Surrogate-model predictions

zinc-blende SiC, Ni–H complex (Ni(i)–H(i)) by ML-HSE06 → binding energy (H(i)[−1] + Ni(i)[0] -> (H(i)-Ni(i))[−1], energy cost of separating the pair) 0.49 eV
monoclinic HfO2 (space group #14), Cr–Y complex (Cr(i)–Y(Hf)) by surrogate HSE06 → binding energy (Y(Hf)[−1] + Cr(i)[+1] -> (Y(Hf)-Cr(i))[0], energy cost of separating the pair) 0.45 eV